Estimates for ideal, clean interfaces

estimated r2SCAN+rVV10 run on C2/m Ta₂Te₃(201̄) grown on F4̄3m lithium zinc nitride (100) (remark: this method failed a lab check: work of separation) finished: work of separation = 0.68 J/m²
estimated r2SCAN+rVV10 run on P6/mmm HfB2(11-20) on Cmcm TlI(010) (remark: this method failed a lab check: work of separation) finished: work of separation = 1.13 J/m²
estimated r2SCAN+rVV10 run on Pm3̄m TbMg(100) grown on P6/mmm vanadium diboride (101̄2) finished: work of separation = 3.6 J/m²
estimated r2SCAN+rVV10 run on P6₃/mmc ruthenium(101̄0) grown on I4/mmm TiGa₃(001) finished: work of separation = 4.79 J/m²
estimated r2SCAN+rVV10 run on Fd3̄m NdPt₂(100) grown on Im3̄m niobium(100) finished: work of separation = 4.12 J/m²
estimated r2SCAN+rVV10 run on Pm3̄m rubidium calcium fluoride (110) grown on R3̄m copper indium oxide (011̄2) finished: work of separation = 1.03 J/m²
estimated r2SCAN+rVV10 run on I4/mmm indium(101) grown on R3̄m arsenic(0001) finished: work of separation = 0.49 J/m²
estimated r2SCAN+rVV10 run on Pmmn ruthenium diboride (100) grown on I4̄2m Zr₃GeO₈(101) (remark: this method failed a lab check: work of separation) finished: work of separation = 2.18 J/m²
estimated r2SCAN+rVV10 run on R3̄m PtCoO₂(0001) grown on I4̄2d CuBS₂(103) (remark: this method failed a lab check: work of separation) finished: work of separation = 3.29 J/m²
estimated r2SCAN+rVV10 run on P-62m TaN(10-10) on I4/mcm Nb5Ge3(101) finished: work of separation = 4.59 J/m²
estimated r2SCAN+rVV10 run on Cmcm zirconium disilicide (001) grown on Fm3̄m indium monotelluride (111) finished: work of separation = 1.14 J/m²
estimated r2SCAN+rVV10 run on Fm3̄m cadmium oxide (100) grown on Fm3̄m cesium tellurium chloride (100) finished: work of separation = 0.22 J/m²
estimated r2SCAN+rVV10 run on Fm-3m Au(100) on Cmcm CsCuO(010) (remark: this method failed a lab check: work of separation) finished: work of separation = 0.55 J/m²
estimated r2SCAN+rVV10 run on F4̄3m LiAlSi(110) grown on Cmme Pb₂OClF(001) finished: work of separation = 1.15 J/m²
estimated r2SCAN+rVV10 run on R3̄m RbTmO₂(0001) grown on Pnma strontium hafnate (001) finished: work of separation = 0.29 J/m²
estimated r2SCAN+rVV10 run on I4/mcm Nb5Si3(101) on C2/c Nb2O5(100) (remark: this method failed a lab check: work of separation) finished: work of separation = 2.45 J/m²
estimated r2SCAN+rVV10 run on nickel(111) bonded to SrVO₃(110) (remark: this method has passed no lab check, and failed one on pairs that react) finished: work of separation = 1.48 J/m²
estimated r2SCAN+rVV10 run on Pm-3m LuPd(111) on P4/nmm LaCuOS(101) (remark: this method failed a lab check: work of separation) finished: work of separation = 1.91 J/m²
estimated r2SCAN+rVV10 run on I4/mmm diplatinum silicide (100) grown on Im3̄m tungsten(100) finished: work of separation = 4.39 J/m²
estimated r2SCAN+rVV10 run on P4/mmm CoPt(101) grown on P3̄1m ditantalum nitride (112̄1̄) finished: work of separation = 4.25 J/m²
estimated r2SCAN+rVV10 run on Im3̄m vanadium(100) grown on Immm RbO(001) (remark: this method failed a lab check: work of separation) finished: work of separation = 0.34 J/m²
estimated r2SCAN+rVV10 run on Fm3̄m Co₂MnSn(100) grown on Cmcm nickel monoboride (010) finished: work of separation = 4.66 J/m²
estimated r2SCAN+rVV10 run on V(110) on KMgF3(110) (cubic perovskite structure) (remark: this method failed a lab check: a work of adhesion's change between two substrates) finished: work of separation = 0.8 J/m²
estimated r2SCAN+rVV10 run on Pnma NiSi(011) on Fm-3m YSe(100) finished: work of separation = 1.85 J/m²
estimated r2SCAN+rVV10 run on I4/mcm silver tetrafluoroaurate (100) grown on Pm3̄m thallium bromide (100) finished: work of separation = 0.31 J/m²
estimated r2SCAN+rVV10 run on P6₃/mmc thulium(0001) grown on Pnma nickel monosilicide (111) finished: work of separation = 3.98 J/m²
estimated r2SCAN+rVV10 run on Pm-3m RuAl(110) on I4/mmm CsAuCl3(112) (remark: this method failed a lab check: work of separation) finished: work of separation = 1.5 J/m²
estimated r2SCAN+rVV10 run on I4/mmm TiAl3(001) on I4/mmm WSi2(001) finished: work of separation = 3.62 J/m²
estimated r2SCAN+rVV10 run on nickel monoaluminide (110) bonded to corundum-structured alumina(0001) (remark: this method failed a lab check: a work of adhesion's change between two substrates) finished: work of separation = 1.34 J/m²
estimated r2SCAN+rVV10 run on P6₃/mmc rhenium(0001) grown on Imm2 copper germanium telluride (101) finished: work of separation = 2.44 J/m²
estimated r2SCAN+rVV10 run on P6₃/mmc tantalum disulfide (0001) grown on Pna2₁ bismuth indate (100) (remark: this method failed a lab check: work of separation) finished: work of separation = 0.48 J/m²
estimated r2SCAN+rVV10 run on P6₃/mmc tungsten diboride (0001) grown on Fm3̄m rhodium(110) finished: work of separation = 5.91 J/m²